A fitted model's guesses for materials that may not exist (not simulated directly)

[ML-r2SCAN meta-GGA] Ca3ZnGa4O10 (Pca21, no. 29) (remark: without LO-TO splitting): highest-frequency Γ mode without LO–TO splitting = 773 1/cm
[ML-r2SCAN meta-GGA] Hf3Y3AuSb2 (P-62m, no. 189): heat of formation = -0.71 eV atom⁻¹